crystal	symmetry	method	result
DySn3BrO4	Pmmn	ML-HSE06 hybrid DFT	electronic permittivity 5.27
tetragonal Au4K9Rb3Te8	I-42m, No. 121	ML-HSE06 hybrid DFT	electronic permittivity 4.46
monoclinic Bi3TaO7 (bismuth tantalum oxide)	P2_1, No. 4	ML-HSE06 hybrid DFT	electronic permittivity 5.22
rhombohedral IrRu3Sn6Te6Y	R3, No. 146	ML-r2SCAN meta-GGA	electronic permittivity by r2SCAN 22.1
monoclinic AsCl5Rb2	P2_1/c, No. 14	ML-HSE06 hybrid DFT	electronic permittivity 2.94
orthorhombic Mg4FeRuO8 (magnesium iron ruthenium oxide)	Cmmm, No. 65	ML-r2SCAN+U and HSE06	electronic permittivity 4.47
monoclinic NiAu2F8 (nickel gold fluoride)	P2_1/c, No. 14	ML-r2SCAN+U and HSE06	electronic permittivity 2.69
rhombohedral CoGeO6Rh2	R3, No. 146	ML-HSE06 hybrid DFT	electronic permittivity 6.22
orthorhombic H12C15N2O8	Pnc2, No. 30	ML-r2SCANh	electronic permittivity 2.79
tetragonal Tl2ZnCaS4 (thallium zinc calcium sulfide)	P-42_1m, No. 113	ML-r2SCAN meta-GGA	electronic permittivity by r2SCAN 7.01
monoclinic BaCClNSe	P2_1/m, No. 11	ML-r2SCAN meta-GGA	electronic permittivity by r2SCAN 3.32
Bi4MgO8	P-1	ML-r2SCAN meta-GGA	electronic permittivity by r2SCAN 6.35
hexagonal PbSn3O4 (lead tin oxide)	P-62c, No. 190	ML-r2SCAN meta-GGA	electronic permittivity by r2SCAN 6.90
hexagonal Al3FO12Se4	P6_3mc, No. 186	ML-HSE06 hybrid DFT	electronic permittivity 2.94
orthorhombic MgTa2O6 (magnesium tantalum oxide)	Pmn2_1, No. 31	ML-r2SCAN meta-GGA	electronic permittivity by r2SCAN 4.75
Ta12WO33	C2	ML-r2SCAN meta-GGA	electronic permittivity 4.65
monoclinic Ca3O16Te4Zn	P2, No. 3	ML-r2SCAN meta-GGA	electronic permittivity by r2SCAN 3.48
monoclinic La3Mo3O15VW2	C2/c, No. 15	ML-HSE06 hybrid DFT	electronic permittivity 5.70
Cu4MoO5	P21	ML-HSE06 hybrid DFT	electronic permittivity 5.69
Rb2TiVSe4	R-3m	ML-r2SCAN+U and HSE06	electronic permittivity 7.15
Ca2V2O7	P-1	ML-r2SCAN meta-GGA	electronic permittivity by r2SCAN 3.78
LiCdGaS3	Cm	ML-r2SCAN and HSE06	electronic permittivity 4.70
AlPoSbTe3O16	P-1	ML-r2SCAN meta-GGA	electronic permittivity by r2SCAN 4.55
monoclinic B3Bi3KO11Tb	Cm, No. 8	ML-r2SCAN meta-GGA	electronic permittivity 4.15